Learned estimates of DFT results for possibly hypothetical materials (not simulated directly).

Task: estimate the ML-r²SCAN+rVV10 result for amorphous Si89Zr11 oxynitride with 33% N (remark: a learned potential made the glass).
Answer: Young's modulus 121 GPa

Q: What does ML-r²SCAN+rVV10 give for melt-quenched amorphous aluminum hafnium strontium zirconium oxide (Hf/(Al+Hf+Sr+Zr) = 0.22, Sr/(Al+Hf+Sr+Zr) = 0.15, Zr/(Al+Hf+Sr+Zr) = 0.1) (remark: a learned potential made the glass)?
A: The Young's modulus is 120 GPa.

Task: estimate the ML-r²SCAN+rVV10 result for amorphous B58Fe42 at 1.910 g/cm³ (remark: a learned potential made the glass).
Answer: Young's modulus 215 GPa

Task: estimate the ML-r²SCAN+rVV10 result for Nb-Ge-Se-Sb glass (30 at.% Ge, 11 at.% Se and 4 at.% Sb, balance Nb) (remark: a learned potential made the glass).
Answer: Young's modulus 122 GPa

Q: What does ML-r²SCAN+rVV10 give for Sn-Te glass (32 at.% Te, balance Sn) (remark: a learned potential made the glass)?
A: The Young's modulus is 32.9 GPa.

Q: What does ML-r²SCAN+rVV10 give for Ga₃GeSe₆ glass (remark: a learned potential made the glass)?
A: The Young's modulus is 32.4 GPa.

Q: What does ML-r²SCAN+rVV10 give for SiC₀.₃₄₁N₁.₀₉₈ glass (2.666 g/cm3) (remark: a learned potential made the glass)?
A: The Young's modulus is 228 GPa.

Q: What does ML-r²SCAN+rVV10 give for amorphous Te61Al39 oxide (remark: a learned potential made the glass)?
A: The Young's modulus is 58 GPa.

Task: estimate the ML-r²SCAN+rVV10 result for Si₀.₈₆₃C₀.₁₃₇:H glass (27 at.% H, 2.357 g/cm3) (remark: a learned potential made the glass).
Answer: Young's modulus 111 GPa

Q: What does ML-DFT-r2SCAN give for non-crystalline Cu-Ti (32 at.% Ti, balance Cu) (remark: a learned potential made the glass; the modulus is about 15% above a fully relaxed glass's)?
A: The Young's modulus is 100 GPa.

Task: estimate the ML-r²SCAN+rVV10 result for phosphorus tin oxide glass (P₀.₅₅Sn₀.₄₅O₂.₂₇₅) (remark: a learned potential made the glass).
Answer: Young's modulus 68 GPa

Task: estimate the ML-r²SCAN+rVV10 result for Se-Sn-S glass (17 at.% Sn and 7 at.% S, balance Se) (remark: a learned potential made the glass).
Answer: Young's modulus 14.6 GPa

Q: What does ML-r²SCAN+rVV10 give for Sb-Se-Ge glass (37 at.% Se and 10 at.% Ge, balance Sb) (remark: a learned potential made the glass)?
A: The Young's modulus is 26.0 GPa.

Q: What does ML-r²SCAN+rVV10 give for amorphous Zn41Sn23Zr22In14 oxide (remark: a learned potential made the glass)?
A: The Young's modulus is 115 GPa.

Task: estimate the ML-r²SCAN+rVV10 result for SiTiON glass (31.4 at.% Si, 9.4 at.% Ti, 14.2 at.% O and 45 at.% N) (remark: a learned potential made the glass).
Answer: Young's modulus 188 GPa

Task: estimate the ML-r²SCAN+rVV10 result for SiCaON glass (39.2 at.% Si, 1.6 at.% Ca, 17.1 at.% O and 42 at.% N) (remark: a learned potential made the glass).
Answer: Young's modulus 199 GPa

Task: estimate the ML-r²SCAN+rVV10 result for TeAlON glass (34 at.% Te, 3.8 at.% Al, 39.2 at.% O and 23 at.% N) (remark: a learned potential made the glass).
Answer: Young's modulus 47.5 GPa

Q: What does ML-r²SCAN+rVV10 give for amorphous Sn72Zn19Fe9 oxide (remark: a learned potential made the glass)?
A: The Young's modulus is 122 GPa.

Task: estimate the ML-r²SCAN+rVV10 result for amorphous Ga49Ba20Se31 (remark: a learned potential made the glass).
Answer: Young's modulus 43.7 GPa

Task: estimate the ML-r²SCAN+rVV10 result for amorphous Ta79Fe17B4 oxide (remark: a learned potential made the glass).
Answer: Young's modulus 89 GPa

Task: estimate the ML-r²SCAN+rVV10 result for amorphous Nb56Ta19Ti14Si11 oxide (remark: a learned potential made the glass).
Answer: Young's modulus 74 GPa

Task: estimate the ML-r²SCAN+rVV10 result for lead tungsten titanium silicon oxide glass (Pb₀.₃W₀.₃Ti₀.₂₄Si₀.₁₆O₂) (remark: a learned potential made the glass).
Answer: Young's modulus 43.9 GPa

Task: estimate the ML-r²SCAN+rVV10 result for TaAlZrBON glass (14.8 at.% Ta, 11.5 at.% Al, 5.6 at.% Zr, 5.2 at.% B, 42.1 at.% O and 20.8 at.% N) (remark: a learned potential made the glass).
Answer: Young's modulus 136 GPa

Q: What does ML-r²SCAN+rVV10 give for tantalum titanium bismuth oxide glass (Ta₀.₄₉Ti₀.₂₉Bi₀.₂₂O₂.₁₃₅) (remark: a learned potential made the glass)?
A: The Young's modulus is 86 GPa.

Q: What does ML-r²SCAN+rVV10 give for Al-La-Ba-O glass (cation ratio Al:La:Ba = 87:9:4) (remark: a learned potential made the glass)?
A: The Young's modulus is 129 GPa.

Task: estimate the ML-DFT-r2SCAN result for non-crystalline Co-Si (22 at.% Si, balance Co) (remark: a learned potential made the glass; the modulus is about 15% above a fully relaxed glass's).
Answer: Young's modulus 173 GPa

Task: estimate the ML-r²SCAN+rVV10 result for indium silicon tungsten tin oxide glass (In₀.₇₃Si₀.₁₁W₀.₀₉Sn₀.₀₇O₁.₇₂₅) (remark: a learned potential made the glass).
Answer: Young's modulus 97 GPa

Q: What does ML-r²SCAN+rVV10 give for titanium indium silicon oxide glass (Ti₀.₃₉In₀.₃₃Si₀.₂₈O₁.₈₃₅) (remark: a learned potential made the glass)?
A: The Young's modulus is 97 GPa.

Q: What does ML-r²SCAN+rVV10 give for amorphous Si56Nb44 oxide (remark: a learned potential made the glass)?
A: The Young's modulus is 58 GPa.

Task: estimate the ML-r²SCAN+rVV10 result for amorphous Hf39Si33Fe28 oxide (remark: a learned potential made the glass).
Answer: Young's modulus 97 GPa

Q: What does ML-r²SCAN+rVV10 give for Al-Te-O glass (cation ratio Al:Te = 96:4) (remark: a learned potential made the glass)?
A: The Young's modulus is 159 GPa.

Q: What does ML-DFT-r2SCAN give for non-crystalline Fe-Ni-P (16 at.% Ni and 10 at.% P, balance Fe) (remark: a learned potential made the glass; the modulus is about 15% above a fully relaxed glass's)?
A: The Young's modulus is 142 GPa.